A fitted model's guesses for known or invented materials (not simulated directly):

We ran ML-r²SCAN on Y₂TmTl₃O₉ [Pnma, no. 62] (remark: without LO-TO splitting) and found that its highest-frequency Γ mode without LO–TO splitting is 618 cm⁻¹. When Ca₆Si₂NH [Cmm2, no. 35] is calculated with ML-r²SCAN (remark: without LO-TO splitting), the highest-frequency Γ mode without LO–TO splitting is 740 cm⁻¹. When HgAu₂F₈ [P2₁/c, no. 14] is calculated with ML-r²SCAN (remark: without LO-TO splitting), the highest-frequency Γ mode without LO–TO splitting is 615 cm⁻¹. We ran ML-r²SCAN on Pd₅In₂P [I4/mcm, no. 140] (remark: without LO-TO splitting) and found that its highest-frequency Γ mode without LO–TO splitting is 303 cm⁻¹. We ran ML-r²SCAN on Sr₃CaB₈O₁₆ [P2, no. 3] (remark: without LO-TO splitting) and found that its highest-frequency Γ mode without LO–TO splitting is 1551 cm⁻¹. When C₃H₁₀N₂O₃ [P2₁/c, no. 14] is calculated with ML-r²SCAN (remark: without LO-TO splitting), the highest-frequency Γ mode without LO–TO splitting is 3431 cm⁻¹. When CuAl2S4 [P-1] is calculated with ML-r²SCAN (remark: without LO-TO splitting), the highest-frequency Γ mode without LO–TO splitting is 449 cm⁻¹. We ran ML-r²SCAN on FeIr₄Zn₂Ge [P6̄m2, no. 187] (remark: without LO-TO splitting) and found that its highest-frequency Γ mode without LO–TO splitting is 261 cm⁻¹. When BaNi2As4 [Immm] is calculated with ML-r²SCAN (remark: without LO-TO splitting), the highest-frequency Γ mode without LO–TO splitting is 273 cm⁻¹. When CsTb₂CuSe₄ [Cmcm, no. 63] is calculated with ML-r²SCANh (remark: without LO-TO splitting), the highest-frequency Γ mode without LO–TO splitting is 212 cm⁻¹. When Nd3Ag3W6Se6S14 [P3m1] is calculated with ML-r²SCANh (remark: without LO-TO splitting), the highest-frequency Γ mode without LO–TO splitting is 463 cm⁻¹. We ran ML-r²SCAN+rVV10 on C₅H₆IN₃O₂ [Ibam, no. 72] (remark: without LO-TO splitting) and found that its highest-frequency Γ mode without LO–TO splitting is 3419 cm⁻¹.